{"formula": "tungsten disulfide monolayer on a ruthenium (10-11) electrode", "xc": "ML-r2SCAN+rVV10", "unrelaxed work of separation [J/m²]": 1.6}
{"formula": "CuAl/zinc oxide (10-10)", "xc": "ML-r2SCAN with HSE06 band edges", "remark": "this method failed a lab check", "electron barrier [eV]": -0.4}
{"formula": "SrAgP", "sg": "P63/mmc", "case": "O on P's site", "xc": "ML-r2SCAN with HSE06 band edges", "remark": "further charges may be stable", "transition level above valence band (+1/0) [eV]": 0.2}
{"formula": "BeMg2Te3", "sg": "Cc", "xc": "ML-r2SCAN and r2SCAN+rVV10", "static dielectric constant": 8}
{"formula": "PdMnBa2O6", "sg": "R-3m", "case": "(11-26)-oriented surface", "xc": "ML-r2SCAN", "surface energy [J/m²]": 1.0}
{"formula": "Bi3Ga5Cd2Ca4P6", "sg": "P1", "xc": "ML-HSE06", "electronic permittivity": 12}
{"formula": "Ag2CO3", "sg": "C2/c", "case": "Ag vacancy, in the growth that favours it most", "xc": "ML-r2SCAN with HSE06 band edges", "remark": "further charges may be stable", "formation energy with Fermi level in mid gap [eV]": 0.3}
{"formula": "RbBS3", "sg": "P2_1/c", "case": "substitutional nitrogen impurity at the sulfur site", "xc": "ML-HSE06", "remark": "further charges may be stable", "transition level above valence band (0/-1) [eV]": 1.3}